Within ML-r2SCAN+U, triclinic VTbTeO6 (space group P1) (temperature: 300 K) is found to have a monoisotopic lattice thermal conductivity of 3.01 W m⁻¹ K⁻¹. the YInO3–SrSnO3 heterointerface, coherently strained to (001)-oriented LaGa0.75Sc0.25O3 was studied in an ML model of a dielectric-dependent hybrid + spin-orbit coupling (remark: this method failed a lab check), where its band offset VBM(YInO3) − VBM(SrSnO3) equals 0.97 eV. Within ML-DFT-r2SCAN, tetragonal GaPtCoMn (space group P4/n) is found to have a predicted energy gap of 0.00 eV. a-Ge0.9Zn0.1O1.9 on GaN was studied in ML-r2SCAN with hybrid band edges (remark: a learned potential made the glass; this method failed a lab check), where its conduction band offset (Ge0.9Zn0.1O1.9 relative to GaN) equals 0.83 eV.